Output of a DFT surrogate (not simulated directly)

- InSc₃Se₂ (Immm, orthorhombic): ML-r²SCAN v_t 2.9 km/s
- NTe₆ (R3̄m, rhombohedral): ML-r²SCAN v_t 1.2 km/s
- C₂₈H₂₄FeN₄O₁₀ (P1̄, triclinic): ML-r2SCAN+rVV10 v_t 2.4 km/s
- Ge₄IrLa₂ (P3̄m1, trigonal): ML-r²SCAN v_t 2.2 km/s
- La₂OTi₂Y₂ (I4/mmm, tetragonal): ML-r²SCAN v_t 2.4 km/s
- NiZnY (P42/mmc): ML-r²SCAN v_t 2.2 km/s
- InLaMgY (F4̄3m, cubic): ML-r²SCAN v_t 2.3 km/s
- AlCuGd (P6̄2m, hexagonal): ML-r²SCAN v_t 2.5 km/s
- Bi₆MnO₁₀ (R3̄m, rhombohedral): ML-r2SCAN+rVV10 v_t 1.7 km/s
- Ca₂Hf₉Ir₃ (Im3̄, cubic): ML-r²SCAN v_t 1.8 km/s
- Mg₇Ru (Fm3̄m, cubic): ML-r²SCAN v_t 3.2 km/s
- Ru₂Te₂Y₅ (Cmce, orthorhombic): ML-r2SCAN+rVV10 v_t 2.1 km/s
- CsFeNd₂Se₄ (Cmcm, orthorhombic): ML-r2SCAN+rVV10 v_t 2.0 km/s
- Ba₄CaRu₅Sn (P6̄m2, hexagonal): ML-r²SCAN v_t 1.7 km/s
- Sr5Si2IF (I4/mcm): ML-r²SCAN v_t 2.5 km/s
- Mo₁₆P₁₆Sb₂₁Zn₃ (P3m1, trigonal): ML-r2SCAN+rVV10 v_t 3.1 km/s